Machine-learning estimates, not calculations

| compound | theory | remark | interfacial work of separation [J/m^2] |
|---|---|---|---|
| NbSi2 (10-10) deposited on Ni2B (101) | surrogate r2SCAN+rVV10 | - | 4.71 |
| FePt (001) deposited on MgGeAs2 (110) | surrogate r2SCAN+rVV10 | this method failed a lab check: work of separation | 2.8 |
| KMgF3 (100) deposited on La2O2Te (102) | surrogate r2SCAN+rVV10 | - | 1.01 |
| TbZn (100) deposited on ThS2 (001) | surrogate r2SCAN+rVV10 | this method failed a lab check: work of separation | 2.28 |